# ML estimates for known or invented materials

Formula & Space group & System & Functional & Remark & Result \\
\hline
a-Cu-Na-Zr (31 at.% Na and 30 at.% Zr, balance Cu) & - & - & ML-r2SCAN meta-GGA & a learned potential made the glass & density (d) 4.76 g/cm3 \\
CaCd2P2(0001) & P-3m1 & - & ML-r2SCAN meta-GGA & - & specific surface energy 0.54 J m-2 \\
largely disordered Sr3Al on amorphous ZrO2 with 4.5 O/nm² between them & - & - & ML-r2SCAN meta-GGA & a learned potential made the glass; this method failed a lab check & effective metal work function 3.46 eV \\
Ni7Be4Pb & I4_1/amd & - & ML-r2SCAN meta-GGA & - & resistivity ρ at 300 K 15.2 uOhm cm \\
a-Co-B-Os (19 at.% B and 11 at.% Os, balance Co) & - & - & ML-r2SCAN meta-GGA & a learned potential made the glass & density (d) 10.14 g/cm3 \\
I41/amd TiO2(112) on Fd-3m Ge(110) & - & - & ML-r²SCAN+rVV10 & this method failed a lab check & ideal work of separation 0.80 J m-2 \\
Ba2Sr6Zn3PdAu8 & C2/m & - & ML-r2SCAN meta-GGA & - & bulk modulus B 41.7 GPa \\
FeTe2 & Pnnm & substitutional N impurity at the Te site, in the growth that favours it most & ML-r²SCAN with HSE06 band edges & further charges may be stable & formation energy (EF = Eg/2) 4.48 eV \\
La3Y3Mn2Cr2C12(0001) & P-6m2 & - & ML-r2SCAN meta-GGA & - & specific surface energy 1.50 J m-2 \\
C(100) (Fd-3m)/BaMg2Sb2(10-11) (P-3m1) heterojunction & - & - & ML-r²SCAN+rVV10 with HSE06 band edges & - & Ev(film) - Ev(substrate) -0.88 eV \\
Cr3Co deposited on amorphous ZrO2 & - & - & ML-r2SCAN meta-GGA & a learned potential made the glass; this method failed a lab check & effective metal work function 4.16 eV \\
TeS2 & P2_1/c & substitutional As impurity at the S site, in the growth that favours it most & ML-r²SCAN with HSE06 band edges & further charges may be stable & formation energy (EF = Eg/2) 0.91 eV \\
non-crystalline S-Sb-Ge (13 at.% Sb and 11 at.% Ge, balance S) & - & - & an ML model of a learned potential & - & mass per unit volume 2.85 g/cm3 \\
LaGa3O6(10-1) & C2/c & from the bulk band edges & ML-HSE06 hybrid DFT & - & ionisation energy 7.91 eV \\
CdTh5S4 & P-3 & - & ML-r2SCAN meta-GGA & - & bulk modulus B 98 GPa \\
Mo5Si3 deposited on AlN(0001) & - & - & ML-r2SCAN meta-GGA & - & interfacial energy σ 2.73 J m-2 \\
MoP(10-10) (P-6m2) deposited on RuIn3(100) (P4_2/mnm) & - & - & ML-r²SCAN+rVV10 with HSE06 band edges & this method failed a lab check & Schottky barrier to the conduction band 0.16 eV \\
ordered Sr0.5Ba0.5Se0.5S0.5 & P4/mmm & - & ML-r2SCAN meta-GGA & - & high-frequency dielectric constant ε∞ (r2SCAN) 4.53 \\
Hg0.0625Zn0.9375S0.875Se0.125/Hg0.125Zn0.875S on GaAs(001) & - & - & ML-HSE06 + SOC & this method failed a lab check & Ev(first layer) - Ev(second layer) 0.04 eV \\
Cs2CdSn & Cmcm & - & ML-r2SCAN meta-GGA & - & me* 0.62 mₑ \\
W2Pt5Ga2 & I4/mmm & - & ML-r2SCAN meta-GGA & - & enthalpy of formation -0.39 eV/atom \\
Cs2NaVBr6 & Fm-3m & - & ML-HSE06 hybrid DFT & - & predicted band gap Eg 2.60 eV \\
Pb(001)/rutile-structured TiO2(101) interface & - & - & ML-r²SCAN+rVV10 with HSE06 band edges & - & Schottky barrier to the conduction band 0.40 eV \\
NiMn4F10 & R-3m & - & ML-r²SCAN+U & - & me* 3.2 mₑ \\